Estimates for ideal, clean interfaces

[ML-estimated r²SCAN+rVV10] cubic MnS(100) grown on cubic SrTe(100): interfacial work of separation = 0.51 J/m²
[ML-estimated r²SCAN+rVV10] fcc Au(100) grown on orthorhombic Mg2SiO4(101) (remark: this method failed a lab check: work of separation): interfacial work of separation = 1.04 J/m²
[ML-estimated r²SCAN+rVV10] Ca(111) on top of CrB-structured YSi(111) (remark: this method has passed no lab check, and failed one on pairs that react): interfacial work of separation = 1.44 J/m²
[ML-estimated r²SCAN+rVV10] B2 VTc(110) grown on cubic Xe(100) (remark: this method failed a lab check: work of separation): interfacial work of separation = 0.28 J/m²
[ML-estimated r²SCAN+rVV10] monoclinic Ir4Si5(001) grown on hexagonal WN(10-12): interfacial work of separation = 4.59 J/m²
[ML-estimated r²SCAN+rVV10] rhombohedral Ca2AsI(10-14) grown on orthorhombic CuSbS2(001): interfacial work of separation = 0.68 J/m²
[ML-estimated r²SCAN+rVV10] trigonal Sm2O2S(0001) grown on orthorhombic Sr2PdO3(001): interfacial work of separation = 1.1 J/m²
[ML-estimated r²SCAN+rVV10] P63/mmc NbSe2(0001) on Cmmm Ta5B6(111): interfacial work of separation = 1.67 J/m²